Surrogate-model predictions

a tetragonal Ta2Si(211)/δ-NbN(100) stack was studied in ML-r2SCAN+rVV10, where its work of separation equals 2.83 J/m².
Within ML-r2SCAN+rVV10, an orthorhombic ScGe(111)/hexagonal C(0001) stack is found to have a work of separation of 0.31 J/m².
I4/m Nb5Te4(100) on P4/nmm ZrSiSe(001) was studied in ML-r2SCAN+rVV10, where its work of separation equals 0.3 J/m².
Within ML-r2SCAN+rVV10, N-terminated Ta2N(0001) (ε-Fe2N structure) with a Ca(001) overlayer (remark: this method has passed no lab check, and failed one on pairs that react) is found to have a work of separation of 2.48 J/m².
Within ML-r2SCAN+rVV10, P6/mmm MgB2(0001) on I41/a CaWO4(001) (remark: this method failed a lab check: work of separation) is found to have a work of separation of 0.69 J/m².
I4/m Ti5Te4(100) on I4/mcm Mo5Si3(101) was studied in ML-r2SCAN+rVV10, where its work of separation equals 1.63 J/m².
Within ML-r2SCAN+rVV10, a hexagonal Cr2AlC(0001)/α-SeO2(100) stack (remark: this method failed a lab check: work of separation) is found to have a work of separation of 2.92 J/m².
Within ML-r2SCAN+rVV10, a cubic SrTiO3(100)/orthorhombic Ba2PdF6(100) stack is found to have a work of separation of 1.5 J/m².
an AlB2-type YSi2(10-11)/orthorhombic NiGe(001) stack was studied in ML-r2SCAN+rVV10, where its work of separation equals 2.06 J/m².
a cubic DyH2(111)/6H SiC(0001)A stack was studied in ML-r2SCAN+rVV10 (remark: this method failed a lab check: work of separation), where its work of separation equals 3.09 J/m².
Within ML-r2SCAN+rVV10, Pd(111) on SiO2(0001) (quartz structure) (remark: this method failed a lab check: a work of adhesion's change between two substrates) is found to have a work of separation of 0.42 J/m².
Within ML-r2SCAN+rVV10, I4/mmm NbPd3(001) on I-42m Cu2CdGeSe4(001) (remark: this method failed a lab check: work of separation) is found to have a work of separation of 2.52 J/m².
Within ML-r2SCAN+rVV10, a cubic DyH2(111)/hexagonal Ta2GaC(0001) stack is found to have a work of separation of 2.7 J/m².
Fm-3m NdN(100) on Pbcn Rh2O3(100) was studied in ML-r2SCAN+rVV10, where its work of separation equals 3.29 J/m².
Within ML-r2SCAN+rVV10, TiSi(001) (FeB structure) with a Be(0001) overlayer (remark: this method has passed no lab check, and failed one on pairs that react) is found to have a work of separation of 2.46 J/m².
a cubic CuCl(110)/half-Heusler ZrCoBi(110) stack was studied in ML-r2SCAN+rVV10, where its work of separation equals 1.3 J/m².
Within ML-r2SCAN+rVV10, a cubic Sr3SnO(100)/rhombohedral Ni3C(10-14) stack is found to have a work of separation of 2.43 J/m².
an AlB2-type YSi2(10-11)/trigonal SrZn2P2(0001) stack was studied in ML-r2SCAN+rVV10 (remark: this method failed a lab check: work of separation), where its work of separation equals 0.99 J/m².
Within ML-r2SCAN+rVV10, Pbcn W2C(111) on Cmcm BaCu4S3(021) (remark: this method failed a lab check: work of separation) is found to have a work of separation of 2.65 J/m².
an orthorhombic MoP2(010)/marcasite-type CuSe2(010) stack was studied in ML-r2SCAN+rVV10, where its work of separation equals 1.03 J/m².
Within ML-r2SCAN+rVV10, a tetragonal TeO2(101)/orthorhombic BeSiN2(010) stack is found to have a work of separation of 2.14 J/m².
Within ML-r2SCAN+rVV10, Pm-3m YZn(111) on P63/mcm Y5Ge3(10-10) is found to have a work of separation of 2.32 J/m².
an orthorhombic Ba2ZnBi2(010)/orthorhombic Ag2BaSnS4(001) stack was studied in ML-r2SCAN+rVV10, where its work of separation equals 0.71 J/m².
Fm-3m Cu(100) on Cmmm Nb5B6(010) was studied in ML-r2SCAN+rVV10, where its work of separation equals 3.65 J/m².
an orthorhombic Ni3B(001)/CsCl-type TmTl(100) stack was studied in ML-r2SCAN+rVV10, where its work of separation equals 3.97 J/m².
Within ML-r2SCAN+rVV10, P-6m2 TaN(10-10) on Pmmn Ag3Sn(001) is found to have a work of separation of 1.1 J/m².
R-3m BaGeF6(10-10) on Fm-3m SnTe(100) was studied in ML-r2SCAN+rVV10, where its work of separation equals 0.2 J/m².
Within ML-r2SCAN+rVV10, a hexagonal Ni3N(0001)/cubic LaH2(111) stack is found to have a work of separation of 2.87 J/m².
a zinc-blende ZnTe(100)/rock-salt LiF(100) stack was studied in ML-r2SCAN+rVV10, where its work of separation equals 0.27 J/m².
a cubic GaP(111)B/cubic C(111) stack was studied in ML-r2SCAN+rVV10, where its work of separation equals 3.7 J/m².
Within ML-r2SCAN+rVV10, R-3m Y2C(0001) on R-3m RbHoS2(0001) (remark: this method failed a lab check: work of separation) is found to have a work of separation of 0.21 J/m².
a tetragonal PtS(101)/cubic GaN(110) stack was studied in ML-r2SCAN+rVV10, where its work of separation equals 1 J/m².